Properties predicted by machine learning (not calculations).

Compound, Space group, Functional, Ionisation energy [eV]
Na2KCsGe4(010) slab, "P21/c, #14", ML-DFT (r2SCAN), 2.50
strontium thiogallate(011) slab, "Cccm, #66", ML-r²SCAN+rVV10, 6.64
NbRhF6(01-12) slab, "R-3, #148", ML-r²SCAN+rVV10, 6.10
Na2AgC2O6(010) slab, "P21/c, #14", ML-DFT (r2SCAN), 5.84
Ba2H3I(0001) slab, "P-3m1, #164", ML-r²SCAN+rVV10, 5.45
GeO4Te(001) slab, "P21, #4", ML-r²SCAN+rVV10, 6.63
BaH4Sb2O8(010) slab, "P-1, #2", ML-DFT (r2SCAN), 6.54
ScZnCsSe3(010) slab, "Cmcm, #63", ML-r²SCAN+rVV10, 2.62
RhEuSr3O6(10-10) slab, "R-3c, #167", ML-DFT (r2SCAN), 2.59
Fe3O9S2(101) slab, "P21/m, #11", ML-DFT (r2SCAN), 4.81
Ga5AlB6O18(11-20) slab, "P-3, #147", ML-DFT (r2SCAN), 7.57
AlC6As(0001) slab, "P63mc, #186", ML-DFT (r2SCAN), 5.67